Formula; Symmetry; Theory; Energy of cohesion [eV/atom]
MoCoB; Pnma; ML-DFT (r2SCAN); 5.95